Estimated by a model fitted to DFT

Crystal  Symmetry  Case  Method  Result
2H-MoS$_2$  P6$_3$/mmc, no. 194  ($\mathrm{Ta_{Mo}}$ + $\mathrm{Mn_{i}}$) complex  ML-HSE06  binding energy E$_b$ (neutral pair from neutral constituents, energy cost of separating the pair) 1.85 eV
monoclinic ZrO$_2$  P2$_1$/c, no. 14  ($\mathrm{Ba_{Zr}}$ + $\mathrm{Y_{Zr}}$) complex  estimated HSE06  binding energy E$_b$ ($\mathrm{Ba_{Zr}}^{•}$ + $\mathrm{Y_{Zr}}^{×}$ → ($\mathrm{Ba_{Zr}}$-$\mathrm{Y_{Zr}}$)$^{•}$, energy cost of separating the pair) 0.44 eV
w-AlN  -  ($\mathrm{C_{Al}}$ + $\mathrm{Si_{Al}}$) complex  estimated HSE06  binding energy E$_b$ ($\mathrm{C_{Al}}$′ + $\mathrm{Si_{Al}}^{•}$ → ($\mathrm{C_{Al}}$-$\mathrm{Si_{Al}}$)$^{×}$, energy cost of separating the pair) 1.08 eV
zinc-blende CdTe  -  ($\mathrm{Al_{Cd}}$ + $\mathrm{C_{Te}}$) complex  ML-predicted HSE06  binding energy E$_b$ (n-type limit, E$_F$ = E$_c$, energy cost of separating the pair) 0.8 eV
β-Ga$_2$O$_3$  C2/m, no. 12  ($\mathrm{P_{O}}$ + $\mathrm{Va_{Ga}}$) complex  estimated HSE06  binding energy E$_b$ (neutral pair from neutral constituents, energy cost of separating the pair) 5.71 eV
zinc-blende ZnSe  -  ($\mathrm{Hf_{Zn}}$ + $\mathrm{Zn_{i}}$) complex  ML-estimated HSE06  binding energy E$_b$ ($\mathrm{Hf_{Zn}}^{•}$ + $\mathrm{Zn_{i}}^{×}$ → ($\mathrm{Hf_{Zn}}$-$\mathrm{Zn_{i}}$)$^{•}$, energy cost of separating the pair) 0.76 eV
Si2N2O  Cmc21  C on O's site next to Te on O's site  estimated HSE06  binding energy E$_b$ ($\mathrm{C_{O}}^{•}$ + $\mathrm{Te_{O}}^{•}$ → ($\mathrm{C_{O}}$-$\mathrm{Te_{O}}$)$^{••}$, energy cost of separating the pair) 1.47 eV
cubic In$_2$O$_3$  -  ($\mathrm{Ca_{In}}$ + $\mathrm{K_{In}}$) complex  ML-HSE06  binding energy E$_b$ ($\mathrm{Ca_{In}}^{×}$ + $\mathrm{K_{In}}^{×}$ → ($\mathrm{Ca_{In}}$-$\mathrm{K_{In}}$)$^{×}$, energy cost of separating the pair) 1.2 eV